ML-DFT (r2SCAN) gives melt-quenched amorphous ZrO₂-TiO₂ (25 mol% TiO₂, balance ZrO₂) (remark: a learned potential made the glass) a static dielectric constant ε0 of 25.1. ML-DFT (r2SCAN) gives SbHF2 (C2/c) (temperature: 300) a Tr(κL)/3 of the isotopically pure material at 300 K (BTE, r2SCAN functional) of 1.12 W/m-K. ML-DFT (r2SCAN) predicts that monoclinic Ba₇CaSnGe₇O₂₄ (P2₁/m) has a bulk modulus B of 70 GPa. ML-hybrid DFT (HSE06) predicts that melt-quenched amorphous Se₆₁Sb₂₄As₁₅ (remark: a learned potential made the glass) has an estimated bandgap energy with band tails omitted of 1.87 eV. ML-r2SCAN+rVV10 predicts that the monoclinic Ga₂S₅ (001) surface (P2₁/c) has an E_vac − E_VBM of 6.18 eV. ML-hybrid DFT (HSE06) gives tetragonal Li₂Bi₃AlTa₂O₁₂ (I4₁/acd) an estimated band gap of 3.91 eV. ML-r2SCAN+rVV10 predicts that a neutral missing Bi atom in monoclinic AgBiS₂ (C2/c) (at the Bi-rich extreme) has a formation energy of 2.52 eV. ML-r2SCAN with HSE06's shift gives melt-quenched amorphous In₃₅Te₂₉Se₂₃Sr₁₃ (remark: a learned potential made the glass; this method failed a lab check) an estimated E_Tauc of 1.28 eV. ML-r2SCAN+rVV10 predicts that the 1L-α-In₂Se₃ (tetrahedral In down)/ZrTe₂ interface has an ideal work of separation (unrelaxed) of 0.26 J m⁻². ML-r2SCAN+rVV10 with HSE06 band edges gives a Re(0001) coating on Ti-ended tetragonal perovskite-type PbTiO₃(100) an electron injection barrier of 0.62 eV. ML-DFT (r2SCAN) gives LaZr9Cr4Ge7 (Pm) an intrinsic resistivity at 300 K of 125 μΩ·cm. ML-r2SCAN+rVV10 with HSE06 band edges gives the 1L-PtS₂/Sc(0001) interface (remark: this method failed a lab check) an electron injection barrier of 1.75 eV. ML-hybrid DFT (HSE06) predicts that tetragonal Yb₂MgCoO₆ (I4/m) has an estimated band gap of 2.46 eV. ML-DFT (r2SCAN) gives Mg2Ti3Pd17Au6 (R-3m) a free-carrier plasma frequency of 3.10 eV. ML-DFT (r2SCAN) gives hexagonal ZrNbZn₂Co₂Ru₂ (P-6m2) a ΔHf of -0.18 eV per atom. ML-r2SCAN+U+rVV10 predicts that monoclinic Mn₂Ge₂W₂F₁₅ (C2/c) has an effective mass of a hole (m*h) of 13.2 m₀.